{"compound": "CaRb6Cl8", "space_group": "P-31m", "method": "ML-r2SCAN", "electronic permittivity by r2SCAN": 2.27}
{"compound": "HgAg3I3", "space_group": "C2/m", "method": "ML-r2SCAN", "electronic permittivity by r2SCAN": 5.39}
{"compound": "Bi2Au3K3", "space_group": "R-3m", "method": "ML-r2SCAN", "electronic permittivity by r2SCAN": 11.3}
{"compound": "InAg2BS4", "space_group": "I-4", "method": "ML-r2SCAN", "electronic permittivity": 6.85}
{"compound": "BiAuTe2", "space_group": "Pnma", "method": "ML-HSE06", "electronic permittivity": 16.4}
{"compound": "Cd13TeS12", "space_group": "R-3", "method": "ML-HSE06", "electronic permittivity": 7.08}
{"compound": "RuCa2O5", "space_group": "I4mm", "method": "ML-HSE06", "electronic permittivity": 3.58}
{"compound": "Zn7Be2Nd2BaS13", "space_group": "P3m1", "method": "ML-r2SCAN", "electronic permittivity by r2SCAN": 5.74}
{"compound": "AgCr(SO4)2", "space_group": "C2/m", "method": "ML-HSE06", "electronic permittivity": 2.93}
{"compound": "LiGeS2", "space_group": "P-1", "method": "ML-r2SCAN and HSE06", "electronic permittivity": 5.05}
{"compound": "Sn15SiO32", "space_group": "Fmmm", "method": "ML-HSE06", "electronic permittivity": 3.89}
{"compound": "LuSeBr", "space_group": "Pmmn", "method": "ML-r2SCAN", "electronic permittivity by r2SCAN": 4.83}
{"compound": "KNaScInO4", "space_group": "R3m", "method": "ML-r2SCAN", "electronic permittivity": 3.59}
{"compound": "Ca4SeS3", "space_group": "P2/c", "method": "ML-r2SCAN", "electronic permittivity": 4.71}
{"compound": "Cs2AgTaTe4", "space_group": "Fddd", "method": "ML-r2SCAN", "electronic permittivity by r2SCAN": 5.09}
{"compound": "C4H4O4Pb", "space_group": "P21/c", "method": "ML-r2SCAN0", "electronic permittivity": 2.99}